Sc3FeC4 in contact with Ga2AsSb (001) by ML-r²SCAN with HSE06 band edges (remark: this method failed a lab check) => electron barrier height -0.1 eV
I-42d SiO2(100) on I-42d CuInS2(110) by ML-r²SCAN+rVV10 (remark: this method failed a lab check) => work of separation per unit area 1.6 J/m^2
junction between NaSbO3 and NaTa0.5Sb0.5O3 (substrate: SrTiO3(001)) by an ML model of a dielectric-dependent hybrid with spin–orbit coupling (remark: this method failed a lab check) => band offset VBM(NaSbO3) − VBM(NaTa0.5Sb0.5O3) -0.1 eV
junction between In0.125Al0.6875Ga0.1875N and In0.25Ga0.75N (substrate: AlN(0001)) by ML-HSE06 with spin–orbit coupling (remark: this method failed a lab check) => band offset VBM(In0.125Al0.6875Ga0.1875N) − VBM(In0.25Ga0.75N) -0.7 eV
Ba3Fe3Cu2P2RuO25 (space group C2/m) by ML-r²SCAN+U (remark: without LO-TO splitting) => highest-frequency Γ mode without LO–TO splitting 1026 cm^-1
film of Cr (110) on MgO (001) by ML-r²SCAN+rVV10 (remark: this method failed a lab check) => interface separation energy 0.9 J/m^2
La8O18PdZnZr (space group R-3) by ML-DFT (r2SCAN) => bulk modulus 132 GPa
B2O4Pd (space group Cmce), neutral oxygen-site vacancy (V_O), O-rich by ML-DFT (r2SCAN) => ΔEf 4.4 eV
C17H14F2O3 (space group P-1) by ML-r²SCAN+rVV10 => electron effective mass 9 m_e
Cu4Ga8Tb (space group I4/mmm) by ML-DFT (r2SCAN) => intrinsic resistivity at 300 K 20 μΩ·cm
amorphous W11Se77S12 by ML-r²SCAN+rVV10 (remark: a learned potential made the glass) => density ρ 4.4 g/cm³
BaCo2O14P4 (space group P-1) by ML-hybrid DFT (HSE06) => ion-clamped dielectric constant 3.2
Al2S3Te2Zn2 (space group P-3m1), (10-10) surface by ML-r²SCAN+rVV10 => surface energy σ 0.5 J/m^2
Si10Ta2W3 (space group C2/m), (11-2) surface by ML-DFT (r2SCAN) => surface energy σ 2.2 J/m^2
Ca23Ge4O32V (space group P1) by ML-DFT (r2SCAN) => E_form -2.9 eV per atom
Mg2O4Zr (space group Fd-3m), absolute temperature 300 K by ML-DFT (r2SCAN) => lattice contribution to thermal conductivity in the isotopically pure limit 19 W m⁻¹ K⁻¹
iridium (space group Fm-3m), Sn in dilute solid solution by ML-DFT (r2SCAN) => dissolution energy from the elemental solute 0.6 eV
melt-quenched amorphous Hf0.54Ti0.17Al0.15Sr0.14O1.78 by ML-r²SCAN with HSE06's shift (remark: a learned potential made the glass; this method failed a lab check) => predicted band gap energy by the Tauc method 4.5 eV
Pnma Ca3AsN(100) on P3221 SiO2(10-11), fit 2 by ML-r²SCAN+rVV10 with HSE06 band edges => band offset VBM(Ca3AsN) − VBM(SiO2) 5.2 eV
Bi2Hf3Sb2Ti4 (space group I-42m) by ML-DFT (r2SCAN) (remark: without LO-TO splitting) => highest-frequency Γ mode without LO–TO splitting 249 cm^-1
AlAs/In0.9375Ga0.0625As0.875P0.125 on GaAs(001) by ML-HSE06 with spin–orbit coupling (remark: this method failed a lab check) => band offset VBM(AlAs) − VBM(In0.9375Ga0.0625As0.875P0.125) -0.8 eV
melt-quenched amorphous silicon hafnium aluminum oxynitride (Hf/(Si+Hf+Al) = 0.35, Al/(Si+Hf+Al) = 0.2, N/(N+O) = 0.37) by ML-r²SCAN with HSE06's shift (remark: a learned potential made the glass; this method failed a lab check) => predicted band gap energy by the Tauc method 4.3 eV
amorphous ZrO2/Sc3Pt interface, with 4.5 O/nm² at the interface by ML-DFT (r2SCAN) (remark: a learned potential made the glass; this method failed a lab check) => effective gate work function φm,eff 3.5 eV
melt-quenched amorphous gallium yttrium oxynitride (Y/(Ga+Y) = 0.24, N/(N+O) = 0.14) by an ML model of a learned potential => density ρ 4.6 g/cm³